Estimated by a model fitted to DFT

ML-predicted r2SCAN+rVV10 run on face-centered cubic Pd (111)/cubic PbSe (111) interface (remark: this method failed a lab check: work of separation) finished: ideal work of separation = 1.4 J/m2
ML-predicted r2SCAN+rVV10 run on cubic SnTe (110)/cubic MgAl2O4 (110) interface finished: ideal work of separation = 0.6 J/m2
ML-predicted r2SCAN+rVV10 run on columbite-type MgNb2O6 (100)/rhombohedral CaPdF6 (01-12) interface finished: ideal work of separation = 0.8 J/m2
ML-predicted r2SCAN+rVV10 run on Zn(0001) on Al-ended LiAlO2(101) (γ-LiAlO2 structure) (remark: this method failed a lab check: a work of adhesion's change between two substrates) finished: ideal work of separation = 0.8 J/m2
ML-predicted r2SCAN+rVV10 run on Cu(001) on TiO2-ended SrTiO3(001) (cubic perovskite structure) (remark: this method failed a lab check: a work of adhesion's change between two substrates) finished: ideal work of separation = 1.2 J/m2
ML-predicted r2SCAN+rVV10 run on orthorhombic Sr2PdO3 (001)/NaCl-type HoN (100) interface finished: ideal work of separation = 1.3 J/m2
ML-predicted r2SCAN+rVV10 run on TiAl (101) on a ZrC (001) substrate (remark: this method has passed no lab check, and failed one on pairs that react) finished: ideal work of separation = 2.5 J/m2
ML-predicted r2SCAN+rVV10 run on cubic Laves phase MgCu2 (111)/fluorite-type DyH2 (111) interface finished: ideal work of separation = 2 J/m2